Estimates, from a fitted model

ML-estimated formation enthalpy [eV/atom]:
strontium lutetium oxide: -3.7
GaBa3S4I: -2.0
Pt3Pr: -0.8
GeI3 (#148): -0.31
NiRb2S2: -1.0
CoRbO2: -1.5
Sn2In2O7 (#227): -1.9
RhPr3O6: -3.0